Calculated results with some random noise added

[approximate HSE06] ZB GaAs, missing Ga atom beside a N atom occupying an As site (remark: v_Ga can rearrange into a lower defect): energy lowering upon pairing, N_As(0) + v_Ga(-2) → N_As–v_Ga(-2) = 0.11 eV
[approximate HSE06] wurtzite AlN [P63mc], titanium atom occupying an aluminum site beside silicon at an aluminum site: binding energy (positive if they attract) (Fermi level at mid-gap) = -0.53 eV
[approximate HSE06] wurtzite GaN, Cd_Ga-V_Ga complex (remark: Cd_Ga–v_Ga can rearrange into a lower defect): pair binding energy at total charge -2 = -0.26 eV
[approximate HSE06] hexagonal BN, Si_B substitutional defect with C at a site normally held by B as its nearest neighbour: E_B (neutral) = 0.36 eV
[approximate HSE06] sinoite (Si2N2O), nearest-neighbor pair of a vacancy on the oxygen site and boron at a silicon site: defect-pair binding energy for B_Si(0) + v_O(0) → B_Si–v_O(0) = 2.69 eV
[approximate HSE06] monoclinic ZrO2, Ta_Zr-H_i complex: neutral-state association energy = 1.95 eV
[approximate HSE06] α-Al2O3, nearest-neighbour configuration of the La-on-Al substitution and the O vacancy (remark: a lower state of La_Al–v_O(+3) may be missing): binding energy (attraction positive) for La_Al(+1) + v_O(+2) → La_Al–v_O(+3) = 2.41 eV
[approximate HSE06] diamond cubic Si [Fd-3m], Ge on Si's site next to interstitial H: binding energy of the complex formed via Ge_Si(0) + H_i(-1) → Ge_Si–H_i(-1) = 0.33 eV
[approximate HSE06] polar orthorhombic HfO2, complex of the Ta-on-Hf substitution and Sr on the Hf sublattice at nearest-neighbour separation (remark: some electrons of Sr_Hf–Ta_Hf(-4) may be the host's own): energy lowering upon pairing, Sr_Hf(-2) + Ta_Hf(-2) → Sr_Hf–Ta_Hf(-4) = -0.29 eV
[approximate HSE06] InGaZnO4 [P2/m], N_O substitution beside Mg substituting for Zn, an ordered alloy (remark: Mg_Zn–N_O(+4) has rearranged away from the named sites; Mg_Zn–N_O(+4) may not be converged; N_O(+4) may not be converged): binding energy (positive if they attract) (Mg_Zn(0) + N_O(+4) → Mg_Zn–N_O(+4)) = -0.49 eV
[approximate HSE06] Hf0.5Zr0.5O2 in hafnia's polar orthorhombic form, with Hf and Zr in alternate (001) planes, Mg at a Hf site next to substitutional Mg on the Hf sublattice (remark: Mg_Hf–Mg_Hf(-4) can rearrange into a lower defect; Mg_Hf–Mg_Hf(-4) may not be converged): pair binding energy at total charge -4 = -0.97 eV
[approximate HSE06] zinc-blende GaSb, Si_Sb-V_Sb complex (remark: Si_Sb–v_Sb can rearrange into a lower defect; v_Sb can rearrange into a lower defect): binding energy (positive if they attract) (Si_Sb(-1) + v_Sb(+1) + 2 h⁺ → Si_Sb–v_Sb(+2)) = 0.65 eV
[approximate HSE06] 4H-SiC, Al on Si's site next to a vacancy of Si (remark: Al_Si–v_Si(-1) can rearrange into a lower defect; Al_Si–v_Si can rearrange into a lower defect; v_Si can rearrange into a lower defect): binding energy of the pair in charge state -1 = 0.07 eV
[approximate HSE06] wurtzite ZnO [P63mc], In_Zn-Sn_Zn pair: charge-conserving binding energy for In_Zn(+1) + Sn_Zn(+1) → In_Zn–Sn_Zn(+2) = -0.25 eV
[approximate HSE06] wurtzite BeO, nearest-neighbor pair of lithium in place of one beryllium atom and fluorine substituting for oxygen: binding energy (positive if they attract) (F_O(+1) + Li_Be(-1) → F_O–Li_Be(0)) = 1.02 eV
[approximate HSE06] β-Si3N4, first-neighbour pair formed by the Ti-on-Si substitution and P on the Si sublattice: binding energy of the 0 complex = 0.99 eV
[approximate HSE06] SiGe, ordered as zinc blende (the real alloy is random), Si monovacancy adjacent to substitutional P on the Ge site: binding energy (positive if they attract) (P_Ge(+1) + v_Si(-3) → P_Ge–v_Si(-2)) = 1.31 eV
[approximate HSE06] rutile SnO2 [P42/mnm], H at an interstitial site in the first coordination shell of a vacancy left by a missing Sn atom (remark: v_Sn–H_i can rearrange into a lower defect; v_Sn(-4) may not be converged; v_Sn can rearrange into a lower defect): binding energy of the -3 complex = 3.58 eV
[approximate HSE06] C [Fd-3m], complex of an Al_C substitution and a N_C substitution: binding energy (attraction positive) for Al_C(0) + N_C(+1) → Al_C–N_C(+1) = 2.6 eV
[approximate HSE06] α-quartz SiO2, interstitial O atom and interstitial O side by side: stabilization energy of the pair in O_i(0) + O_i(+1) → O_i–O_i(+1) = 1.73 eV
[approximate HSE06] β-Ga2O3, nearest-neighbour configuration of Li on the Ga sublattice and Li on the Ga sublattice (remark: the host may rearrange around Li_Ga–Li_Ga(+2)): stabilization energy of the pair in Li_Ga(+1) + Li_Ga(+1) → Li_Ga–Li_Ga(+2) = 1.67 eV
[approximate HSE06] germanium, nearest-neighbour pair of substitutional In on the Ge site and B on the Ge sublattice: binding energy for all-neutral constituents = -0.88 eV
[approximate HSE06] tetragonal GeO2, complex of N at an O site and a H_i interstitial (remark: N_O–H_i(+6) can rearrange into a lower defect; N_O–H_i(+6) may not be converged; the host may rearrange around N_O–H_i(+6); N_O(+5) can rearrange into a lower defect; N_O(+5) may not be converged; the host may rearrange around N_O(+5)): fixed-charge binding energy for N_O(+5) + H_i(+1) → N_O–H_i(+6) = -0.79 eV